ML estimates for possibly hypothetical materials (not calculations).

Formula & Space group & Theory & Shear modulus [GPa] \\
\hline
Ba3Ca2Ho6As6Ru & P3m1 & ML-r2SCAN+rVV10 & 23 \\
La2Nb3Cu12SiAu & Cmm2 & ML-r2SCAN & 54 \\
BiPtAu & P213 & ML-r2SCAN & 22 \\
ZnRh2Sc3 & P63/mcm & ML-r2SCAN & 36 \\